# Predictions of a model fitted to DFT for possibly hypothetical materials

[ML-r²SCAN] Tl₄ZnSr₅ [R3̄m]: D(EF) = 0.57 per eV per atom